Estimated by a model fitted to DFT

| compound | theory | ideal work of separation (W$_{sep}$) [J/m2] |
|---|---|---|
| SrSn$_2$As$_2$(0001) (R$\bar{3}$m)/TaO$_2$(101) (P4$_2$/mnm) | surrogate r2SCAN+rVV10 | 0.63 |
| SrCu$_2$O$_2$(100) (I4$_1$/amd)/Bi$_2$MoO$_6$(120) (Pca2$_1$) | surrogate r2SCAN+rVV10 | 1.27 |
| Fm-3m Ir2P(111) on I4/m Hf5Te4(110) | surrogate r2SCAN+rVV10 | 2.01 |
| Fm-3m Rb2Se(111) on I-42d SiO2(101) | surrogate r2SCAN+rVV10 | 0.8 |